Estimates, from a fitted model

For each compound: ML-estimated band gap [electron-volts]; ML-estimated thermal conductivity [W/(m K)]; ML-estimated bulk modulus K [GPa]
Ge2K2O6Zn is 4.6 2.46 54
Ga1.58Sb0.42Te0.15 is 0.77 9.1 49
Al0.93B0.07N is 5.9 19.2 220
Y3Mn2Ag9Sb4Te17 is 0.52 0.481 45
Al0.8In0.2P is 2.4 17.5 80
Si0.99In0.01Se2 is 1.7 4.29 15
Ga0.97CuSn0.03S2 is 2.4 5.1 90
K2Ga2Ti3O10 is 3.5 2.54 110
GaSb0.1As0.9 (space group F-43m) is 1.1 13.7 72
In0.18Ga0.82NO0.05 is 2.7 21.9 180
ordered Cs2Cd0.5Hg0.5Br4 is 3.5 0.351 12
Mg1.84Ca0.08O0.99B0.09 is 2.6 11.9 100
InV4Se8 is 0.18 1.86 79
Li2TiMnO4 is 2.3 2.85 130
KRhW2O8 is 2.1 2.64 51
LiPCuO4 (space group Imma, orthorhombic) is 3.2 3.97 80